{"compound": "FeCoMg₃S₅", "space_group": "P1", "method": "ML-r²SCAN+rVV10", "remark": "without LO-TO splitting", "highest optical phonon frequency at Γ [cm^-1]": 361}
{"compound": "LuTmO₃", "space_group": "Ia-3", "method": "ML-PBE0", "remark": "without LO-TO splitting", "highest optical phonon frequency at Γ [cm^-1]": 614}
{"compound": "Ba2Sr2ZnO5", "space_group": "C2/c", "method": "ML-r²SCANh", "remark": "without LO-TO splitting", "highest optical phonon frequency at Γ [cm^-1]": 555}
{"compound": "Mo₂CrCsCl₁₃", "space_group": "Cmm2", "method": "ML-r²SCAN+U+rVV10", "remark": "without LO-TO splitting", "highest optical phonon frequency at Γ [cm^-1]": 413}